Values estimated by a neural network for materials that may not exist

formula & space group & system & functional & remark & result \\
\hline
La$_5$SiAs$_4$ & No. 87 & - & ML-r2SCAN & - & formation energy per atom -1.55 eV/atom \\
Li$_6$LaAs$_3$ & No. 1 & $\mathrm{Vac_{La}}$ & ML-r2SCAN+rVV10 with HSE06 band edges & further charges may be stable & donor level (+/0) above E$_v$ 0.19 eV \\
Rb$_2$S(111) [Fm$\bar{3}$m]/GdScO$_3$(001) [Pnma] heterointerface & - & - & ML-r2SCAN+rVV10 with HSE06 band edges & 4f levels left out & valence band step from GdScO$_3$ to Rb$_2$S 0.97 eV \\
BiMoSeNF$_2$ & No. 25 & - & ML-HSE06 & - & estimated energy band gap 0.60 eV \\
CoSi & No. 62 & cobalt–silicon anti-site defect pair, charge: 0 & ML-r2SCAN & - & total energy change on exchanging the positions of two nearby atoms 3.60 eV \\
Ni4Te2Pd6Se3 & P4/nmm & - & ML-r2SCAN+rVV10 & - & B$_0$ 77 GPa \\
KBaGaFe$_5$Si$_4$ & No. 176 & - & ML-r2SCAN & - & shear modulus μ 30.5 GPa \\
CoZrBr6 & C2/c & - & ML-r2SCAN+U+rVV10 & - & CBM effective mass 9.4 m_e \\
Y$_4$Ta$_4$Ga$_8$SiRu$_3$ & No. 44 & (011) surface plane & ML-r2SCAN & - & E$_{surf}$ 1.75 J/m² \\
Ag$_2$Sc$_4$O$_7$ & No. 12 & (010) surface plane & ML-r2SCAN+rVV10 & - & ionisation energy 5.34 eV \\
Fm-3m Th(100) on Fm-3m CaS(100), fit 2 & - & - & ML-r2SCAN+rVV10 with HSE06 band edges & this method failed a lab check & electron barrier height 0.27 eV \\
Sc$_2$Pd$_2$In & No. 127 & - & ML-r2SCAN & - & plasma energy 3.97 eV \\